Approximate values from a learned model for materials that may not exist (not calculations):

A (100) slab of CoReB<sub>4</sub> in Pmma was studied in ML-r2SCAN meta-GGA, where its vacuum work function equals 5.07 eV.
A (010) slab of Ga<sub>3</sub>Pd<sub>2</sub>Sr<sub>3</sub> in Cmcm was studied in ML-r2SCAN meta-GGA, where its vacuum work function equals 2.37 eV.